# Output of a DFT surrogate

When Ta2TcMg [P4/mmm] is calculated with ML-r2SCAN, the G-modulus is 82 GPa.
When orthorhombic TaNiRuRh [Pmmm, orthorhombic] is calculated with ML-r2SCAN, the G-modulus is 140 GPa.